About these data: all values are estimated by a machine-learned model of the named method and are neither calculated nor measured. Some random noise has been added.

For the F_O substitutional defect and Ni at a site normally held by Hf side by side in hafnon, HfSiO4, estimated HSE06 gives the pair binding strength (energy by which the neutral pair lies below its separate neutral constituents) as 6.4 eV.
When the first-neighbour pair formed by Bi substituting for Sc and P at a site normally held by O in bixbyite Sc2O3 is treated with estimated HSE06, the binding energy (drop in energy from two distant neutral defects to one neutral pair) is 3.81 eV.
Q: What is the estimated HSE06 defect-pair binding energy for a defect pair in HfSiO4 with N at an interstitial site next to an interstitial Fe atom (remark: all defects neutral)? A: 4.9 eV.
For Si at a site normally held by Zn next to B on the Zn sublattice in wurtzite ZnO, the neutral complex binding energy expected from estimated HSE06 is about 0.6 eV.
Within the estimated HSE06 approximation, the defect binding energy (pair and separate parts all uncharged, positive means bound) for an interstitial Au atom paired with the Re_Cu substitutional defect at nearest-neighbour distance in cuprite Cu2O takes the value 2.0 eV.
Estimated HSE06 | the first-neighbour pair formed by the C_O substitutional defect and the La-on-Y substitution in bixbyite Y2O3 | pair stabilization energy (energy saved by combining two neutral defects into a neutral complex) | about 0.8 eV
In this work, the neutral-pair binding energy (positive when the pair is more stable than its separate neutral parts) for the nearest-neighbour configuration of substitutional Bi on the O site and P occupying one O site in bixbyite Sc2O3 at the estimated HSE06 level is 1.2 eV.
With the estimated HSE06 functional, the defect binding energy (pair and separate parts all uncharged, positive means bound) for the first-neighbour pair formed by substitutional Cl on the Se site and an interstitial S atom in bulk 2H-WSe2 works out to about 0.5 eV.
Density functional theory with estimated HSE06 puts the pair binding strength (energy by which the neutral pair lies below its separate neutral constituents) for a defect pair in zircon, ZrSiO4 with a single Sb atom replacing O next to a single Au atom replacing Zr at 6.11 eV.
The estimated HSE06 number for the binding energy (neutral pair relative to its separate neutral parts, positive if bound) of a defect pair in LaAlO3 with Zr on the La sublattice next to an interstitial B atom is 2.30 eV.
As for the nearest-neighbour pair of C at an interstitial site and a single Li interstitial in polar orthorhombic HfO2 (remark: all defects neutral), the binding energy with estimated HSE06 comes out at 3.6 eV.
This section concerns the nearest-neighbour configuration of Si on the Sc sublattice and vanadium substituting for Sc in bixbyite Sc2O3, whose pair binding strength (energy by which the neutral pair lies below its separate neutral constituents) in estimated HSE06 is 0.4 eV.
